Properties predicted by machine learning (not calculations).

ML-r2SCAN+rVV10 predicts that CuAu(101) in contact with β-silicon nitride-structured Si3N4(0001) (remark: this method failed a lab check) has a work of separation of 1.43 J/m².
ML-r2SCAN+rVV10 gives Ca5In2P6 [Pbam] (temperature: 300) a mean lattice thermal conductivity with one isotope of each element at 300 K by the Boltzmann equation in r2SCAN of 3.05 W/(m K).
an ML model of a learned potential predicts that amorphous Si71Al29 oxynitride with 13% N has a density of 2.47 g/cm³.
ML-r2SCAN meta-GGA gives Au2MoAl2Zr11N10 [Fmm2] a predicted band gap of 0.00 eV.
ML-r2SCAN+rVV10 with HSE06 band edges gives N on S's site in Zn5Te4S [Imm2] (remark: further charges may be stable) a transition level above valence band (0/-1) of 0.02 eV.
ML-r2SCAN meta-GGA predicts that PdRb4Si2O7 [P-1] has a formation energy of -2.23 eV/atom.
ML-r2SCAN meta-GGA predicts that Nb2CaSr3O9(01-12) surface [P-3m1] (from the bulk band edges) has an ionization energy of 5.66 eV.
ML-r2SCAN meta-GGA gives amorphous Ge23In77 (remark: a learned potential made the glass) a static dielectric constant of 25.5.